Neural-network predictions (not simulated directly):

## Sc3V2Si3 (R-3m)
ML-PBEsol results
energy of formation: -0.62 eV/atom